Gd2BiO2 (001)/hexagonal BN (0001), coincidence cell 2; ML-r2SCAN+rVV10 (remark: this method failed a lab check); separation work 0.5 J m⁻²
Fm-3m LaBi(100) on Fddd TiSi2(001), fit 4; ML-r2SCAN+rVV10 (remark: this method failed a lab check); separation work 1.4 J m⁻²
Sr2NBr (10-11)/GaP (100); ML-r2SCAN+rVV10 (remark: this method failed a lab check); separation work 0.8 J m⁻²
WC (10-11)/Ca4Sb2O (001); ML-r2SCAN+rVV10 (remark: this method failed a lab check); separation work 1.7 J m⁻²
F-43m CuCl(100) on R-3m Ba2NF(01-12), fit 2; ML-r2SCAN+rVV10 (remark: this method failed a lab check); separation work 1.1 J m⁻²
Pnma PtSi(100) on Fd-3m Bi2Ru2O7(111), fit 2; ML-r2SCAN+rVV10 (remark: this method failed a lab check); separation work 2.7 J m⁻²
NiAl (111)/RbHoSe2 (0001); ML-r2SCAN+rVV10 (remark: this method failed a lab check); separation work 0.3 J m⁻²
Fd-3m Bi2Ru2O7(110) on P3m1 CuScS2(11-20); ML-r2SCAN+rVV10 (remark: this method failed a lab check); separation work 1.2 J m⁻²